According to ML-r2SCAN+rVV10 with HSE06 band edges, a Mo<sub>3</sub>Si(100)/GaAs(100) stack (remark: this method failed a lab check) has a Φ<sub>Bn</sub> of 0.94 eV.
According to ML-r2SCAN+rVV10 with HSE06 band edges, Cmcm CaAg(010) on I-42d MgGeP2(001) (remark: this method failed a lab check) has a Φ<sub>Bn</sub> of 0.85 eV.
At the ML-r2SCAN+rVV10 with HSE06 band edges level, a Co<sub>2</sub>MnSi(110)/Mg<sub>2</sub>SiO<sub>4</sub>(101) stack (remark: this method failed a lab check) shows a Φ<sub>Bn</sub> of 3.35 eV.
According to ML-r2SCAN+rVV10 with HSE06 band edges, a TiN(100)/VS<sub>4</sub>(11-1) stack (remark: this method failed a lab check) has a Φ<sub>Bn</sub> of 0.41 eV.
At the ML-r2SCAN+rVV10 with HSE06 band edges level, an Al(100)/CsS(011) stack (remark: this method failed a lab check) shows a Φ<sub>Bn</sub> of 2.35 eV.
According to ML-r2SCAN+rVV10 with HSE06 band edges, a Re(0001)/Rb<sub>3</sub>AuO(110) stack (remark: this method failed a lab check) has a Φ<sub>Bn</sub> of 0.73 eV.
At the ML-r2SCAN+rVV10 with HSE06 band edges level, a ZrRu(110)/BaS(100) stack, fit 2 (remark: this method failed a lab check) shows a Φ<sub>Bn</sub> of 0.12 eV.
According to ML-r2SCAN+rVV10 with HSE06 band edges, P63/mmc Nb4AlC3(0001) on P-3m1 BaMg2Bi2(0001) (remark: this method failed a lab check) has a Φ<sub>Bn</sub> of 0.05 eV.